Compound & Symmetry & Case & Theory & Energy to exchange two nearby atoms [eV] \\
\hline
Ru2FeAl & P4/mmm & Al–Ru exchange defect, charge: 0 & ML-r²SCAN & 1.06 \\
Sr2NiFeO6 & Fm-3m & Ni and Fe on each other's sites, charge: 0 & ML-r2SCAN+U & 0.26 \\
Cr2Ru5 & C2/c & Cr–Ru exchange defect, charge: 0 & ML-r²SCAN & -0.01 \\
Sr3LaAg2O8 & Amm2 & La–Sr exchange defect, charge: 0 & ML-r²SCAN & -0.17 \\
Li2CdF4 & Pnma & Li and Cd on each other's sites, charge: 0 & ML-r²SCAN & 0.97 \\
Y3Ni4B4C3 & I4/mmm & Y and B on each other's sites, charge: 0 & ML-r²SCAN & 6.00 \\
Cu2ZrZn & P63/mmc & Cu–Zn exchange defect, charge: 0 & ML-r²SCAN & 0.38 \\
ordered AlSb0.125As0.875 & F-43m & As–Sb exchange defect, charge: 0 & ML-r²SCAN & -0.33 \\
Mn2NiPt6N6 & C2/c & Ni and Pt on each other's sites, charge: 0 & ML-r²SCAN & 0.02 \\
ScRhZn2 & I4/mmm & Zn and Rh on each other's sites, charge: 0 & ML-r²SCAN & 0.80 \\
LaAg4Sn & F-43m & Sn and Ag on each other's sites, charge: 0 & ML-r²SCAN & 0.43 \\
ZrRhPdAu & Pmmm & Au–Pd exchange defect, charge: 0 & ML-r²SCAN & 0.20 \\